Estimated by a model fitted to DFT

Compound; Symmetry; System; Method; Diffusion barrier [eV]
SiC; F-43m; P migration by the interstitial mechanism, 3C, charge +1; ML-estimated HSE06; 1.9